Estimated by a model fitted to DFT

Compound & Symmetry & System & Theory & Result \\
\hline
HfO2 & Pca21 & Si_O-V_Hf pair & ML-predicted HSE06 & pair binding energy (Si_O(+4) + v_Hf(-4) → Si_O–v_Hf(0)) 5.66 eV \\
4H-SiC & - & Cl_C-O_Si pair & ML-predicted HSE06 & energy released by the reaction Cl_C(+3) + O_Si(0) → Cl_C–O_Si(+3) 2.7 eV \\